Predictions of a model fitted to DFT (not simulated directly).

| formula | space group | case | theory | IP [eV] |
|---|---|---|---|---|
| C15H8Br2N2 | #2 | (001) face | ML-DFT (r2SCAN) | 5.5 |